Machine-learning estimates, not calculations

With ML-estimated r2SCAN+rVV10, we obtain for the gallium antimonide (111)A/lead selenide (111) interface an interface separation energy of 0.59 J/m2.
Calculations on the gold (100)/zirconium (0001) interface with ML-estimated r2SCAN+rVV10 yield an interface separation energy of 4.13 J/m2.